Within ML-r²SCAN, trigonal BiCrSeO₆ in P3̄1c, trigonal is found to have a modulus of elasticity in shear of 76 GPa.
tetragonal Sm₂MnO₂ in I4/mmm, tetragonal was studied in ML-r²SCAN, where its modulus of elasticity in shear equals 53 GPa.